1. Be₃Mn₂B₂ [#65]: ML-r²SCAN plasma frequency 3.52 eV
2. Ag₁₅Zn₅Sc₈Hf₄B₈ [#127]: ML-r²SCAN plasma frequency 2.61 eV
3. Ag₂Mg₁₅La₂ [#166]: ML-r²SCAN plasma frequency 3.04 eV
4. RuPd3As2 [Ibam]: ML-r²SCAN plasma frequency 2.58 eV
5. CuPdSr [#74]: ML-r²SCAN plasma frequency 3.65 eV
6. Zn₁₅Li [#194]: ML-r²SCAN plasma frequency 5.78 eV
7. Bi₂Pd₃La [#12]: ML-r²SCAN plasma frequency 2.69 eV
8. VMoZn [#156]: ML-r²SCAN plasma frequency 3.89 eV
9. Ni₁₂La₁₀Ge₅Te₁₀ [#156]: ML-r²SCAN plasma frequency 1.72 eV
10. InMg₅Sr₆ [#65]: ML-r²SCAN plasma frequency 3.52 eV
11. Ti5VSe10 [P-1]: ML-r²SCAN plasma frequency 1.46 eV
12. Ni₉Mg₂Sr₃BaGe₇ [#47]: ML-r²SCAN plasma frequency 3.43 eV
13. RhPdBi₈ [#187]: ML-r2SCAN+rVV10 plasma frequency 4.21 eV
14. Bi₅AuBa₂ [#107]: ML-r2SCAN+rVV10 plasma frequency 4.07 eV
15. MgCdSi₄Ag₄ [#139]: ML-r2SCAN+rVV10, from the Fermi surface average Drude plasma frequency 4.71 eV
16. CrRh5Al4 [P4/mmm]: ML-r²SCAN plasma frequency 3.03 eV